compound, theory, interface energy [J/m²]
tungsten carbide/silicon (111) Schottky contact, ML-r2SCAN, 2.33
Ta2Si on F-terminated diamond(001), ML-r2SCAN, -1.42
LaNi3/gallium nitride (000-1) Schottky contact, ML-r2SCAN, 0.58
holmium/gallium phosphide (001) Schottky contact, ML-r2SCAN, -3.30
Au3Cu/c-BN (110) Schottky contact, ML-r2SCAN, 3.75
Tb on BP(110), ML-r2SCAN, -1.72
CaGe/AlGaAs2 (110) Schottky contact, ML-r2SCAN, -0.25
pentamagnesium digallide/germanium (001) Schottky contact, ML-r2SCAN, 0.46
RhSn/zinc oxide (0001) Schottky contact, ML-r2SCAN, 1.30
Be5Au/germanium (110) Schottky contact, ML-r2SCAN, 0.96
Cu2As on Si(001), ML-r2SCAN, 0.46
tantalum trialuminide/InAlP2 (001) Schottky contact, ML-r2SCAN, 0.97
HfH2 on AlGaN2(0001), ML-r2SCAN, 0.65
zirconium monogermanide/β-Ga2O3 (100) Schottky contact, ML-r2SCAN, -2.39
Nb3Rh on Si(110), ML-r2SCAN, -0.13
RuGa on CdSe(10-10), ML-r2SCAN, 0.77